These calculated values have been blurred a little, so none is exact

approximate DFT-HSE06 gives a nearest-neighbor Ga_Si–Ge_Si pair in 4H-carborundum (remark: Ga_Si–Ge_Si(+1) may not be converged; at or just beyond a band edge in HSE06) an E(0/+) - E_VBM of 0.1 eV.

approximate DFT-HSE06 predicts that a nearest-neighbor Sn_Hf–O_i pair in monoclinic hafnium(IV) oxide [P2_1/c] has an E(+/2+) - E_VBM of 1.58 eV.